Q: What does ML-r2SCAN+rVV10 give for Cu(NH3)2F (space group C2/c)?
A: The vibrational free energy at 50 K is 208.4 meV atom⁻¹.

Task: estimate the ML-r²SCAN result for Sr₂Ag₂MgO₂Se₂ (space group I4/mmm).
Answer: polaron effective mass mp* (holes) 1.75 m_0